The following values are all machine-learning estimates of the named functional's results, rather than calculations or measurements. Some random noise has been added.

In the case of substitutional arsenic on the oxygen site adjacent to substitutional silver on the hafnium site (AsO–AgHf) in o-HfO2 (Pca21, no. 29), the pair binding energy for neutral pair from neutral constituents (> 0 is attractive) from surrogate hybrid DFT (HSE06) is about 3.3 eV.
Surrogate hybrid DFT (HSE06) puts the binding energy E_b (isolated defects minus complex) for neutral defects for the V(As)-F(As) associate in B3 AlAs at about 1.9 eV.
In the surrogate hybrid DFT (HSE06) description of a complex of As incorporated on the O sublattice and Ca incorporated on the Si sublattice in alpha-quartz silica (P3₂21), the binding energy (positive if they attract) (between neutral defects) is 5.9 eV.
The table lists the surrogate hybrid DFT (HSE06) E_bind (> 0 is attractive) for neutral pair from neutral constituents for Au on Si's site next to interstitial O in ZrSiO4 (I41/amd) as about 1.42 eV.
The surrogate hybrid DFT (HSE06) prediction for the complex binding energy for neutral pair from neutral constituents (energy cost of separating the pair) of the vacancy–titanium complex (VCa–TiCa) in cubic calcium fluoride is 6.5 eV.
The surrogate hybrid DFT (HSE06) prediction for the binding energy (neutral defects, energy released on pairing) of As substituting for O next to an interstitial Cl atom (As_{O}–Cl_{i}) in zircon (ZrSiO4) is 2.8 eV.
The table lists the surrogate hybrid DFT (HSE06) pairwise binding energy for a complex of iron on the Mo sublattice and antimony on the S sublattice at nearest-neighbour separation in ML MoS2 (remark: all defects neutral) as 1.3 eV.
[surrogate hybrid DFT (HSE06)] The E_bind for neutral defects (energy cost of separating the pair) for the zinc–zirconium complex (Zn_i–Zr_W) in 2H-tungsten(IV) selenide (P6_3/mmc) is about 2.2 eV.
Modelling a vanadium substitutional on zirconium next to an interstitial palladium atom in monoclinic zirconia with surrogate hybrid DFT (HSE06), one finds that the complex binding energy (positive means attraction) for neutral defects is 0.76 eV.
Estimated pairwise binding energy for the nearest-neighbour pair of bismuth substituting for Se and an empty Se lattice site in ML WSe2 (remark: all defects neutral) (surrogate hybrid DFT (HSE06)): about 0.81 eV.
In surrogate hybrid DFT (HSE06), the pairing energy (positive if bound) for neutral pair from neutral constituents associated with the (Co_i–V_O) defect complex in rutile SnO2 is 1.3 eV.
What does surrogate hybrid DFT (HSE06) give for the binding energy (neutral defects, energy released on pairing) of the Ga-Ni pair (Ga_{Ti}–Ni_{i}) in anatase (titanium(IV) oxide)? 3.6 eV.
Going by surrogate hybrid DFT (HSE06), the binding energy (positive if they attract) (between neutral defects) for an interstitial tantalum atom paired with an interstitial molybdenum atom in rutile O₂Ti should be -0.4 eV.
We report the surrogate hybrid DFT (HSE06) pair binding energy for neutral defects (energy released on pairing) for H incorporated on the N sublattice complexed with Br incorporated on the N sublattice in boron nitride (F$\bar{4}$3m) as 3.2 eV.
At the surrogate hybrid DFT (HSE06) level, the complex binding energy (neutral pair from neutral constituents, energy cost of separating the pair) for the complex formed by an interstitial palladium atom and an interstitial boron atom in wurtzite beryllium monoxide (P63mc) is about 2.0 eV.
